ML estimates (not calculations).

ML-r2SCAN run on CeV2O5 (space group Cmcm) finished: distance to the next valence band = 0.007 eV
ML-r2SCAN run on tetragonal DyFeSn (space group P4/nmm) finished: hydrostatic bulk modulus = 79 GPa
ML-r2SCAN run on monoclinic Ge₇CN₈ (space group Cm) finished: zero point energy = 88 meV/atom
ML-r2SCAN+U run on orthorhombic CaCrReO₆ (space group Pna2₁) finished: Debye temperature = 577 K